Estimates, from a fitted model

Columns: ML-estimated enthalpy of formation [eV per atom]; ML-estimated average volume per atom [Å³]
KRb2PuCl6: -2.3, 34.0
Na2Th3S7: -2.1, 24.7
ThCu5: -0.15, 15.30
UMnS4: -1.3, 21.2
Rb2UTeO6: -2.4, 18.38
ThV2S7: -1.3, 20.9
UHf2S6: -1.8, 22.7
U(BiO2)3: -2.0, 16.07